Surrogate-model predictions

1. α-Ta(100) on top of cubic AuZn(111): estimated r²SCAN+rVV10 work of separation 3.6 J m-2
2. tetragonal HfSiS(001) on top of monoclinic NbAs<sub>2</sub>(10-1): estimated r²SCAN+rVV10 work of separation 0.6 J m-2
3. cubic LiZn(110) on top of orthorhombic LaYO<sub>3</sub>(100): estimated r²SCAN+rVV10 (remark: this method failed a lab check: work of separation) work of separation 1.3 J m-2
4. hexagonal Ta<sub>2</sub>GaC(0001) on top of hexagonal TaB<sub>2</sub>(10-11): estimated r²SCAN+rVV10 work of separation 4.7 J m-2
5. Ca(111)/Ta<sub>2</sub>Si(112): estimated r²SCAN+rVV10 (remark: this method has passed no lab check, and failed one on pairs that react) work of separation 2.3 J m-2
6. I4/mcm BaTe2(112) on I4/mmm Pr2O2Te(101): estimated r²SCAN+rVV10 work of separation 0.7 J m-2
7. TaN(10-10) (P-6m2) on top of tetragonal CoSn<sub>2</sub>(110): estimated r²SCAN+rVV10 work of separation 0.8 J m-2
8. Pm-3m Pd3Sn(100) on Cmc21 SrBi2Ta2O9(100): estimated r²SCAN+rVV10 (remark: this method failed a lab check: work of separation) work of separation 1.3 J m-2